Estimates, from a fitted model

# ML-estimated characteristic Debye temperature [kelvins]; ML-estimated enthalpy of formation [eV per atom]; ML-estimated modulus of compression [GPa]; ML-estimated hardness [GPa]; ML-estimated rigidity [GPa]
CuCeZnSe3 (F-43m, no. 216): 230 -1.25 55 2.34 26
Pbam Y5Ni2Si4: 390 -0.86 92 6.9 58
SnReTa: 250 -0.06 192 5.9 68
YEuHoB3 (Pnma, no. 62): 330 -0.46 78 5.9 52
K0.25Na0.75: 140 0.01 5.6 0.121 1.9
Pr4Cd3Cu5: 190 -0.26 59 2.83 19
SbPd2Si: 220 -0.51 123 4.37 34
Sr3SbAs: 230 -1.20 36.0 2.08 23
Re0.64Mo0.36: 370 0.02 332 7.7 130
Pt3LaAs: 210 -0.97 139 4.00 48
Pnma Fe0.33Co0.67Sb2S4: 240 -0.37 38.1 1.63 20
LuGe (lutetium monogermanide): 290 -0.89 96 4.33 61
NaI0.94F0.06: 170 -1.53 17.3 0.185 9
Cd3V3O14: 320 -1.71 63 3.91 24
ClReSi: 280 -0.58 75 7.2 48
KOsO3: 410 -1.47 138 6.9 67
BaCaGe: 220 -0.65 32.3 1.76 19
Be3Al2Si6S18: 390 -1.00 49.9 4.08 24
Tb(Sb3Ru)4: 260 -0.34 102 4.62 52
Sm0.02Nd0.98: 160 -0.05 32.5 0.417 16
TaZr4Ge3: 370 -0.88 138 8.9 80
Pt6Mn12Ce: 290 -0.47 129 5.6 61
Zr0.75Co0.25Br3.23: 140 -1.47 12.5 1.12 7.4
BaNaSiAg2Ge2: 230 -0.31 46.6 2.92 25